Surrogate-model predictions

## cubic Sc2O3 in Ia-3, complex of an extra Cu atom between lattice sites and C substituting for Sc at nearest-neighbour separation
ML-estimated HSE06 results
remark: shallow levels aren't counted
transition level above valence band (+3/+2): 2.08 eV

## rhombohedral LaAlO3 in R-3c, single Ta atom replacing La with a single Cu interstitial as its nearest neighbour
ML-estimated HSE06 results
remark: shallow levels aren't counted
transition level above valence band (+1/-1): 4.73 eV

## β-Si3N4, Zn on Si's site next to Zr on Si's site
ML-estimated HSE06 results
association energy for Zn_Si(-1) + Zr_Si(0) → Zn_Si–Zr_Si(-1): 0.23 eV

## monoclinic HfO2, As(i) carrying total charge +5
ML-estimated r2SCAN results
energy barrier for diffusion (excluding formation): 2.84 eV

## theta-Al2O3, F atom at an interstitial site next to interstitial N
ML-HSE06 results
binding energy (positive if they attract) (between neutral defects): 2.36 eV

## diamond-cubic Ge in Fd-3m, nearest-neighbor pair of an extra, interstitial N atom and a Li_i interstitial
surrogate HSE06 results
reaction energy gain for Li_i(+1) + N_i(0) → Li_i–N_i(+1): 0.59 eV

## 4H-SiC, Te occupying one Si site and Mg occupying one Si site on neighbouring sites
ML-HSE06 results
remark: shallow levels aren't counted
+1/0 thermodynamic level (from VBM): 0.45 eV

## wurtzite GaN, C_N substitutional defect next to one Ba atom in place of a host Ga atom
ML-predicted HSE06 results
stabilization energy of the pair in Ba_Ga(-1) + C_N(-1) → Ba_Ga–C_N(-2): -1.06 eV

## BN in F-43m, first-neighbour pair formed by Sc occupying one B site and the Zr_B substitutional defect
ML-HSE06 results
fixed-charge binding energy for Sc_B(0) + Zr_B(+1) → Sc_B–Zr_B(+1): 0.2 eV

## TiN in Fm-3m, Mn_N–V_N complex, rock-salt
ML-r2SCAN results
migration barrier: 3.73 eV

## HfSiO4 in I41/amd, Be on Si's site next to Y on Hf's site
ML-HSE06 results
binding energy (positive if they attract) (Be_Si(-1) + Y_Hf(-1) → Be_Si–Y_Hf(-2)): -0.14 eV

## HfZrO4 in Pc, substitutional Ge on the Zr sublattice next to K in place of one Zr atom, an ordered alloy
ML-estimated HSE06 results
remark: shallow levels aren't counted
position of the -3/-5 level above the VBM: 4.76 eV